amorphous As oxynitride with 23% N by an ML model of a learned potential → density 3.94 g/cm³
film of ZnS(100) [F-43m] on Sr₄As₂O(001) [I4/mmm] by ML-r2SCAN+rVV10 with HSE06 band edges → valence offset (film less substrate) -1.44 eV
amorphous Nb86N14 at 2.854 g/cm³ by ML-r2SCAN+rVV10 (remark: a learned potential made the glass) → formation energy 0.01 eV/atom
F-43m ZnTe(110) on Fd-3m Ge(110) by ML-r2SCAN+rVV10 with HSE06 band edges → valence offset (film less substrate) -0.96 eV
(101)-oriented Ac₂S₇Si₂ surface in Pc, monoclinic by ML-r2SCAN → ionization energy 5.81 eV
Ga₄La₂Nb in Amm2, orthorhombic by ML-r2SCAN → bulk modulus 75 GPa
interface of In₀.₃₁₂₅Ga₀.₆₈₇₅As₀.₁₂₅Sb₀.₈₇₅ with InAs₁₋ₓSbₓ (x = 0.0625) (substrate: GaSb(001)) by ML-HSE06 + SOC (remark: this method failed a lab check) → electron barrier from the first layer into the second -0.65 eV
AlN(0001) covered by YSn₃ by ML-r2SCAN with HSE06 band edges (remark: this method failed a lab check) → electron barrier 2.41 eV
(210)-oriented distrontium ruthenate surface in Fd-3m, cubic by ML-RPBE → adsorption energy of HCOO by RPBE -1.79 eV
MnO₆SnSr₂ in P4/mmm, tetragonal by ML-HSE06 → estimated band gap 1.33 eV
K₄N₃Sb in P-43m, cubic, Sb_{N} center, growth conditions most conducive to defect formation by ML-r2SCAN+rVV10 with HSE06 band edges (remark: further charges may be stable) → formation energy with Fermi level in mid gap 2.24 eV
BaO₇Te₂Zn in Ama2, orthorhombic, V_{O} migration, ion charge: -2, path: the easiest by ML-HSE06 on a learned potential's paths → migration barrier 0.74 eV
Zr14Si3Ge3Te24O9 in P-31m by ML-r2SCAN → shear modulus 16.6 GPa
amorphous magnesium-arsenic-selenium (4 at.% Mg, 19 at.% As and 77 at.% Se) by ML-r2SCAN+rVV10 (remark: a learned potential made the glass) → Young's modulus 14.1 GPa
amorphous germanium-arsenic-selenium-sulfur (16 at.% Ge, 57 at.% As, 18 at.% Se and 9 at.% S) by ML-HSE06 (remark: a learned potential made the glass) → estimated gap without tail states 1.78 eV
amorphous Mg58S25Ta9Al8 oxide by ML-r2SCAN (remark: a learned potential made the glass) → formation energy -2.83 eV/atom
interface of AlAs₁₋ₓPₓ (x = 0.3125) with AlₓGa₁₋ₓAs (x = 0.6875) (substrate: GaAs₀.₄₃₇₅P₀.₅₆₂₅(001)) by ML-HSE06 + SOC (remark: this method failed a lab check) → electron barrier from the first layer into the second 0.23 eV
Ag3NiNbO5 in C2/m by ML-HSE06 → estimated band gap 2.36 eV
Si₃Y in I4/mmm, tetragonal by ML-r2SCAN (remark: without LO-TO splitting) → highest zone-center phonon frequency 404 cm-1
BaSn2S3 in C2 by ML-r2SCAN → hole mass 0.69 m_e
Al₂CoFeMnSc₂ in P2₁/m, monoclinic by ML-r2SCAN → bulk modulus 96 GPa
InP(110) covered by CrB by ML-r2SCAN → interface energy 1.92 J/m²
Ru(0001) on a GaN(11−20) (wurtzite type) substrate by ML-r2SCAN+rVV10 (remark: this method failed a lab check) → work of separation 2.46 J/m²
Au₆Pd₂Ta in C2/m, monoclinic by ML-r2SCAN → formation energy -0.13 eV/atom